Q: What does ML-r²SCAN give for Y5NiGe7Ru2 (C2)?
A: The width of hyperbolic range is 0.00 eV.

Q: What does ML-r²SCAN give for CaAu2Ga6 (Immm)?
A: The width of hyperbolic range is 0.00 eV.

Q: What does ML-r²SCAN give for YMgZn2Ga2 (P-3m1)?
A: The width of hyperbolic range is 0.00 eV.

Q: What does ML-r²SCAN give for Ca2Hf2Al4CoSi4Os3 (P4/mmm)?
A: The width of hyperbolic range is 0.00 eV.

Task: estimate the ML-r²SCAN result for La10Ga3Bi3 (P-62m).
Answer: width of hyperbolic range 0.00 eV

Q: What does ML-r²SCAN give for Ti2PdSi (P4/mmm)?
A: The width of hyperbolic range is 0.00 eV.

Q: What does ML-r²SCAN give for Ca5Pd6Ho (Cmme)?
A: The width of hyperbolic range is 0.00 eV.

Task: estimate the ML-r²SCAN result for Y6AgAu (I4/mmm).
Answer: width of hyperbolic range 0.00 eV

Task: estimate the ML-r²SCAN result for ScTi3Nb9Pd4 (P2/c).
Answer: width of hyperbolic range 0.00 eV

Task: estimate the ML-r²SCAN result for NiPdAu (P4/nmm).
Answer: width of hyperbolic range 0.00 eV

Task: estimate the ML-r²SCAN result for ScAl3GeC2 (R-3).
Answer: width of hyperbolic range 0.15 eV

Q: What does ML-r²SCAN give for LaNiP (P63/mmc)?
A: The width of hyperbolic range is 0.00 eV.

Q: What does ML-r²SCAN give for La3CrB7 (Cmcm)?
A: The width of hyperbolic range is 0.00 eV.

Q: What does ML-r²SCAN give for Ca4IrAg3 (Pmm2)?
A: The width of hyperbolic range is 0.00 eV.

Q: What does ML-r²SCAN give for Zr4CuSi (I422)?
A: The width of hyperbolic range is 0.00 eV.

Q: What does ML-r²SCAN give for Mn6CoGe (Amm2)?
A: The width of hyperbolic range is 0.00 eV.

Task: estimate the ML-r²SCAN result for In2SnAl2 (C2/m).
Answer: width of hyperbolic range 0.00 eV

Q: What does ML-r²SCAN give for CuMgSi2 (Immm)?
A: The width of hyperbolic range is 0.00 eV.

Q: What does ML-r²SCAN give for Ba2PdAl3 (Fmmm)?
A: The width of hyperbolic range is 0.00 eV.

Q: What does ML-r²SCAN give for MgZrNiZn3 (Cmme)?
A: The width of hyperbolic range is 0.00 eV.

Q: What does ML-r²SCAN give for ZrTi2Nb4Co2Mo5 (Cmc21)?
A: The width of hyperbolic range is 0.00 eV.

Q: What does ML-r²SCAN give for Ti3Co2Ga4 (C2/m)?
A: The width of hyperbolic range is 0.00 eV.

Task: estimate the ML-r²SCAN result for ordered Sr0.5Ca0.5Zn (Amm2).
Answer: width of hyperbolic range 0.00 eV

Task: estimate the ML-r²SCAN result for SrMgYPt2 (I-4m2).
Answer: width of hyperbolic range 0.00 eV